Estimated by a model fitted to DFT

Compound	System	Theory	Remark	Ε(+2/+1) referenced to the valence band edge [eV]
4H-SiC	nearest-neighbour configuration of a single Zn atom replacing C and one O atom in an interstitial position	estimated HSE06	shallow levels aren't counted	0.49